Surrogate-model predictions

## tetragonal SrTiO3, Sb-on-Ti substitution and a single Ag atom replacing Ti on neighbouring sites
ML-HSE06 results
remark: shallow levels aren't counted
ε(+2/+1) − E_V: 0.39 eV

## m-ZrO2, Cl_O-Co_i pair
surrogate HSE06 results
remark: shallow levels aren't counted
ε(+6/+4) − E_V: 0.09 eV